Estimated by a model fitted to DFT

At the estimated HSE06 level, Mg on Ca's site next to Ti on Ca's site in CaF2 (Fm-3m) shows a binding energy (positive if they attract) (Mg_Ca(0) + Ti_Ca(+1) → Mg_Ca–Ti_Ca(+1)) of 0.2 eV.
According to ML-estimated HSE06, an arsenic–carbon defect pair (AsIn–CO) in bixbyite indium oxide has a binding energy (positive if they attract) (As_In(+2) + C_O(+4) → As_In–C_O(+6)) of -0.44 eV.
According to ML-estimated HSE06, a sodium interstitial defect paired with a vanadium interstitial defect in hafnium silicate (#141) (remark: shallow levels aren't counted) has a transition level above valence band (+1/0) of 5.22 eV.
According to ML-predicted HSE06, a rhenium–silicon defect pair (ReHf–SiO) in polar orthorhombic hafnium oxide (#29) has a binding energy (positive if they attract) (Re_Hf(-5) + Si_O(-2) → Re_Hf–Si_O(-7)) of -0.43 eV.
According to surrogate HSE06, a hafnium–scandium defect pair (HfGa–ScGa) in monoclinic gallium oxide has a binding energy (positive if they attract) (Hf_Ga(+1) + Sc_Ga(0) → Hf_Ga–Sc_Ga(+1)) of 0.09 eV.
At the ML-HSE06 level, a strontium–tellurium defect pair (SrSn–TeO) in alpha-tin monoxide (#129) (remark: shallow levels aren't counted) shows a transition level below conduction band (+1/0) of 0.39 eV.
According to ML-HSE06, migration of the zirconium interstitial in zinc-blende boron arsenide (#216) (+2 charge state) has a migration barrier of 2.53 eV.
According to estimated HSE06, an iron–lithium defect pair (Fe_{Ga}–Li_{i}) in zinc-blende gallium arsenide has a binding energy (positive if they attract) (Fe_Ga(0) + Li_i(+1) → Fe_Ga–Li_i(+1)) of 0.12 eV.
According to surrogate HSE06, a beryllium–calcium defect pair (BeAl–CaAl) in sapphire (alumina) (remark: shallow levels aren't counted) has a transition level below conduction band (+1/0) of 7.19 eV.
At the ML-predicted HSE06 level, a tellurium–cobalt defect pair (Te_{P}–Co_{i}) in cubic gallium phosphide shows a binding energy (positive if they attract) (Fermi level at the conduction band's bottom) of 0.5 eV.
At the surrogate HSE06 level, Cl on C's site next to O on C's site in 3C-SiC (F-43m) (remark: shallow levels aren't counted) shows a transition level above valence band (+5/+3) of 0.39 eV.
At the ML-HSE06 level, a selenium–vacancy defect pair (SeO–VO) in alpha-beryllium oxide shows a binding energy (positive if they attract) (Fermi level at mid-gap) of 0.82 eV.
At the ML-predicted HSE06 level, a germanium–indium defect pair (GeZn–InZn) in wurtzite zinc oxide (#186) (remark: shallow levels aren't counted) shows a transition level above valence band (+2/+1) of 1.98 eV.
According to estimated HSE06, substitutional tantalum on the copper site paired with a vanadium interstitial defect in cuprite cuprous oxide (remark: shallow levels aren't counted) has a transition level above valence band (+3/+2) of 0.21 eV.
According to ML-HSE06, Hf on Ga's site next to interstitial Co in wurtzite GaN (P63mc) has a binding energy (positive if they attract) (Fermi level at the conduction band's bottom) of -0.15 eV.
At the ML-predicted HSE06 level, a chlorine–hydrogen defect pair (Cl_{Si}–H_{i}) in diamond cubic silicon (#227) shows a binding energy (positive if they attract) (Cl_Si(+1) + H_i(+1) → Cl_Si–H_i(+2)) of 1.98 eV.
At the surrogate HSE06 level, a carbon–lithium defect pair (C_{B}–Li_{i}) in c-boron nitride shows a binding energy (positive if they attract) (C_B(-1) + Li_i(-1) → C_B–Li_i(-2)) of 2.18 eV.
At the ML-predicted HSE06 level, a gallium–oxygen defect pair (Ga_{Si}–O_{i}) in β-silicon nitride (#176) (remark: shallow levels aren't counted) shows a transition level above valence band (0/-1) of 0.96 eV.
At the surrogate HSE06 level, a gold–boron defect pair (AuC–BC) in carbon (#227) (remark: shallow levels aren't counted) shows a transition level above valence band (-1/-2) of 3.41 eV.
According to ML-estimated HSE06, a rhenium–lanthanum defect pair (Re_{La}–La_{i}) in rhombohedral perovskite lanthanum aluminate (remark: shallow levels aren't counted) has a transition level below conduction band (+3/+2) of 1.76 eV.
According to estimated HSE06, a sodium–oxygen defect pair (Na_{Ga}–O_{i}) in IGZO (#10) (long-range-ordered alloy) has a binding energy (positive if they attract) (Na_Ga(-1) + O_i(0) → Na_Ga–O_i(-1)) of 1.22 eV.
At the ML-r2SCAN level, Hf migration by the interstitial mechanism in TiO2 (I41/amd) (anatase, charge +2) shows a migration barrier of 1.52 eV.
According to estimated HSE06, migration of the cobalt interstitial in diamond-cubic germanium (#227) (+3 charge state) has a migration barrier of 0.8 eV.
According to ML-predicted HSE06, a barium–tin defect pair (BaMo–SnMo) in 2H-molybdenum disulfide (#194) (remark: shallow levels aren't counted) has a transition level above valence band (0/-1) of 0.3 eV.